Approximate values from a learned model for possibly hypothetical materials (not first-principles results):

[ML-r²SCAN] MgMnSnS4 [Imma, #74]: largest spin magnetic moment in an atom-centered sphere = 4.36 Bohr magnetons
[ML-r²SCAN] Ta4Te6W2S3 [P-1, #2]: elastic tensor component C44 = 34.2 GPa
[ML-r²SCAN] Ti2NiSb [P2_1/m, #11]: absorptance averaged over the solar spectrum in the opaque limit = 47.5 %
[ML-r²SCAN] CaPd4Sn2 [Pm-3m, #221]: reflectivity at the bottom of the spectral dip = 36.4 %
[ML-r²SCAN] MnFe15 [Pm-3m]: lattice vibrational free energy at 200 K = 27.4 meV atom⁻¹
[ML-r2SCAN+rVV10] ordered Sn11Sb4.5As3.5 [R-3m, #166]: Young's modulus E = 73 GPa
[ML-r2SCAN+rVV10] Pr2H3Br3 [I2_13, #199], at T = 300 K: lattice thermal conductivity at a grain size of 100 nm = 1.73 W m-1 K-1
[ML-r2SCAN+rVV10] Ta2Nb2BiSe [Pmma, #51]: elastic tensor component C44 = 18.8 GPa
[ML-r²SCAN] Ho2Co2Al [P4/mmm, #123]: resistivity–mean free path product (ρλ) = 21.1 ×10⁻¹⁶ Ω m²
[ML-r²SCAN] Fe4Pt7Cu [P-3m1, #164]: theoretical density = 16.1 g/cm^3
[ML-r2SCAN with HSE06 band edges] MoNi4 deposited on SiGe(110) (remark: this method failed a lab check): p-type SBH = 0.31 eV
[ML-r²SCAN] La3CoIn [Amm2, #38]: elastic tensor component C12 = 31 GPa
[ML-r2SCAN+rVV10] amorphous Si57Sr38La5 oxide (remark: a learned potential made the glass): average cation CN = 5.26
[ML-r2SCAN+rVV10 and r2SCAN] NaB3As [P-3m1, #164]: total infrared intensity = 862 km/mol
[ML-r2SCAN+rVV10] AgIn2Te4 [Fmm2, #42]: root-mean-square Fermi velocity = 4.22 ×10⁵ m/s
[ML-r²SCAN] Hg2UO5 [C2/c, #15], neutral oxygen vacancy defect: total magnetic moment change ΔM upon vacancy formation = 0.003 Bohr magnetons